# Learned estimates of DFT results for possibly hypothetical materials

When TaPt3 on ZnTe(110) is calculated with ML-r²SCAN, the areal energy density of the interface is 1.18 J/m2.
We ran ML-r²SCAN on the Pd5In3/Si(001) metal-semiconductor junction, with Se segregated at the interface and found that its areal energy density of the interface is 0.40 J/m2.
We ran ML-r²SCAN on Lu5Si3 on Si(001), with segregated F and found that its areal energy density of the interface is -0.26 J/m2.
When the WIr3/In2AsP(110) metal-semiconductor junction is calculated with ML-r²SCAN, the areal energy density of the interface is 1.22 J/m2.
We ran ML-r²SCAN on NbSn2 on Si(001), with segregated Ag and found that its areal energy density of the interface is 1.02 J/m2.
When the ZrNi2Ga/CdZnTe2(001) metal-semiconductor junction is calculated with ML-r²SCAN, the areal energy density of the interface is 0.32 J/m2.
When the PdSb2/InP(110) metal-semiconductor junction is calculated with ML-r²SCAN, the areal energy density of the interface is 0.82 J/m2.
We ran ML-r²SCAN on the ScGa2/AlGaSb2(001) metal-semiconductor junction and found that its areal energy density of the interface is 0.57 J/m2.